Machine-learning estimates, not calculations

crystal; case; functional; binding energy (positive if they attract) (Fermi level at the host's own trapped hole's level) [eV]
m-HfO2; C on O's site next to Fe on Hf's site; ML-estimated HSE06; 0.54